Machine-learning estimates, not calculations

| crystal | space group | system | functional | result |
|---|---|---|---|---|
| ordered Hf$_{0.5}$Zr$_{0.5}$O$_{2}$ | Pc, no. 7 | Ti$_{\mathrm{Hf}}$-In$_{\mathrm{Zr}}$, an ordered alloy | estimated HSE06 | pairing energy (In$_{\mathrm{Zr}}^{1-}$ + Ti$_{\mathrm{Hf}}^{0}$ → (In$_{\mathrm{Zr}}$-Ti$_{\mathrm{Hf}}$)$^{1-}$, > 0 is attractive) 0.14 eV |
| α-Al$_{2}$O$_{3}$ | R$\bar{3}$c, no. 167 | La$_{\mathrm{Al}}$-In$_{\mathrm{Al}}$ | ML-predicted HSE06 | pairing energy (E$_{F}$ at midgap, > 0 is attractive) 0.12 eV |
| m-HfO$_{2}$ | - | F$_{\mathrm{i}}$-C$_{\mathrm{i}}$ | estimated HSE06 | pairing energy (E$_{F}$ at the CBM, > 0 is attractive) -0.22 eV |
| InGaZnO$_{4}$ | P2/m, no. 10 | Zr$_{\mathrm{Ga}}$-Si$_{\mathrm{Ga}}$, an ordered alloy | estimated HSE06 | pairing energy (Si$_{\mathrm{Ga}}^{1+}$ + Zr$_{\mathrm{Ga}}^{1+}$ → (Si$_{\mathrm{Ga}}$-Zr$_{\mathrm{Ga}}$)$^{2+}$, > 0 is attractive) -0.13 eV |
| bixbyite In2O3 | Ia-3 | Ge on In's site next to Se on O's site | ML-HSE06 | pairing energy (Ge$_{\mathrm{In}}^{1+}$ + Se$_{\mathrm{O}}^{2+}$ → (Ge$_{\mathrm{In}}$-Se$_{\mathrm{O}}$)$^{3+}$, > 0 is attractive) -0.15 eV |
| Ge | - | N$_{\mathrm{i}}$-C$_{\mathrm{Ge}}$ | estimated HSE06 | pairing energy (E$_{F}$ at the CBM, > 0 is attractive) 0.96 eV |
| AlAs | - | V$_{\mathrm{As}}$-F$_{\mathrm{As}}$ | ML-HSE06 | pairing energy (F$_{\mathrm{As}}^{1+}$ + V$_{\mathrm{As}}^{1+}$ → (F$_{\mathrm{As}}$-V$_{\mathrm{As}}$)$^{2+}$, > 0 is attractive) 0.56 eV |
| hafnon (HfSiO$_{4}$) | - | V$_{\mathrm{O}}$-Fe$_{\mathrm{Hf}}$ | estimated HSE06 | pairing energy (Fe$_{\mathrm{Hf}}^{1-}$ + V$_{\mathrm{O}}^{1+}$ → (Fe$_{\mathrm{Hf}}$-V$_{\mathrm{O}}$)$^{0}$, > 0 is attractive) 1.76 eV |